Compound & Space group & Case & Functional & Remark & Result \\
\hline
Hf3Ta4Cu3RePt2 & I4/mmm & - & ML-DFT-r2SCAN & - & predicted energy gap 0.0 eV \\
amorphous In43As41Sn16 oxide & - & - & ML-r²SCAN+rVV10 & a learned potential made the glass & per-atom formation energy -1.8 eV/atom \\
indium molybdenum nitride (InMo$_{3}$N$_{5}$) & Amm2 & - & ML-DFT-r2SCAN & - & modulus of elasticity in shear 79 GPa \\
As$_{2}$O$_{5}$ (arsenic pentoxide) & Pnma & $\mathrm{N_{O}}$ & ML-DFT-HSE06 & further charges may be stable & (0/-) charge transition level above the VBM 2.3 eV \\
SbAsO$_{3}$ & P2$_{1}$/c & $\mathrm{Ge_{Sb}}$ & ML-r²SCAN+rVV10 with HSE06 band edges & further charges may be stable & (+/0) charge transition level above the VBM 1.3 eV \\
amorphous 64.9SiO$_{2}$–21.6La$_{2}$O$_{3}$–13.5Al$_{2}$O$_{3}$ (mol%) & - & - & ML-DFT-r2SCAN & a learned potential made the glass & predicted bandgap with tail states 4.5 eV \\
CPN$_{3}$ & R-3c & - & ML-r²SCAN+rVV10 & - & incompressibility 191 GPa \\
film of L21 Co$_{2}$FeAl (111) on trigonal La$_{2}$O$_{3}$ (0001) & - & - & ML-r²SCAN+rVV10 with HSE06 band edges & this method failed a lab check & Schottky barrier Φ$_{n}$ 1.6 eV \\
monoclinic Zn$_{2}$V$_{2}$O$_{7}$ (021)/antifluorite K$_{2}$S (110) heterojunction & - & - & ML-r²SCAN+rVV10 with HSE06 band edges & - & valence band offset of Zn$_{2}$V$_{2}$O$_{7}$ with respect to K$_{2}$S -2.1 eV \\
BiPO & Pnma & (001) surface & ML-r²SCAN+rVV10 & - & E$_{surf}$ 0.3 J m-2 \\
rubidium hafnium fluoride (Rb$_{5}$Hf$_{2}$F$_{13}$) & C2/m & - & ML-DFT-HSE06 & - & predicted energy gap 8.5 eV \\
ordered Sb$_{2}$Te$_{1.5}$S$_{1.5}$ & Cm & - & ML-r²SCAN+rVV10 & - & CBM effective mass 0.23 m₀ \\